ML estimates for known or invented materials (not first-principles results).

crystal; space group; case; method; remark; result
Lu3Ir/a-HfO2 gate stack; -; -; ML-DFT (r2SCAN); a learned potential made the glass; unrelaxed work of separation 3.57 J/m²
In0.1875Al0.125Ga0.6875As0.125P0.875/Al0.75Ga0.25As0.9375Sb0.0625 heterostructure, coherently strained to (001)-oriented In0.3125Ga0.6875P; -; -; ML-HSE06+SOC; this method failed a lab check; hole barrier from the first layer into the second -0.27 eV
Ta8Nb; I4/mmm; (110) slab; an ML model of the study of adsorption in HSE06+D4 (starting from r2SCAN's structures); -; adsorption energy of O by HSE06+D4 -2.83 eV
Na3Tb3Ge5Se10S; P-1; -; ML-r2SCAN+rVV10; 4f levels left out; predicted band gap 1.32 eV
Sc2Pt2O7; Fd-3m; (311) slab; ML-DFT (r2SCAN); -; surface energy 2.03 J/m²
C-type lutetium(III) oxide; -; (111) slab, from the bulk band edges; ML-hybrid DFT (HSE06); -; ionization potential 6.95 eV
amorphous Zr77La15Mo8 oxide; -; -; ML-DFT (r2SCAN); a learned potential made the glass; static dielectric constant 23.5
IrSn on 3C-SiC(001); -; -; ML-DFT (r2SCAN); -; interface energy 1.20 J/m²
MgRh on diamond(001); -; -; ML-r2SCAN with HSE06 band edges; this method failed a lab check; electron barrier 4.47 eV
Zn0.5Mg0.5S0.5Se0.5/In0.25Al0.75As0.375P0.625 on GaAs(001); -; -; ML-HSE06+SOC; this method failed a lab check; hole barrier from the first layer into the second -1.07 eV
MoCaN3; P1; -; ML-DFT (r2SCAN); -; electronic permittivity by r2SCAN 8.9
monolayer Bi2Se3 on Sb(0001); -; -; ML-r2SCAN+rVV10; -; unrelaxed work of separation 0.29 J/m²